To the reader: each result here is what a machine-learned model estimates the named functional would give, not a calculation or measurement. Some random noise has been added.

Checked the ML-predicted HSE06 pair dissociation energy (energy needed to split the neutral pair into isolated neutral defects) for the nearest-neighbour pair of an interstitial B atom and Mo on the Ge sublattice in Ge (Fd-3m) and got about 2.4 eV.
Entry for Te occupying one Si site located at the Si(001)/NbN boundary (remark: an idealized interface): ML-predicted r2SCAN interfacial segregation energy (energy at the preferred interface site, taking the semiconductor interior as zero) = about -2.3 eV.
ML-predicted HSE06 | Zn occupying one Si site with P on a host lattice site as its nearest neighbour in Si (Fd-3m) | complex binding energy (sum of the two neutral formation energies minus that of the neutral pair) | 2.0 eV
Using ML-predicted r2SCAN, we find that the interfacial dopant segregation energy for Ru at an interstitial site located at the Si(110)/VGe2 boundary (remark: an idealized interface) is -1.97 eV.
The entry for a film of NiAl(110) on Ti-ended aluminium diboride-type TiB2(0001) with a sheet density of 8.0e14 B atoms per cm² at the interface (remark: not checked against measurements) records the ML-predicted r2SCAN film-substrate work of separation (including relaxation, with the impurity remaining on the surface where it is more stable) as 3.82 J/m².
We report the ML-predicted HSE06 complex binding energy (sum of the two neutral formation energies minus that of the neutral pair) for germanium containing one Ru atom in an interstitial position and Sn on the Ge sublattice as nearest neighbours as 0.5 eV.
Entry for Zn at an interstitial site at an interface site in the amorphous Ta0.9Nb0.1O2.5/Si(001) stack (remark: an idealized interface; a learned potential made the glass): ML-predicted r2SCAN segregation energy per dopant atom = about -1.0 eV.
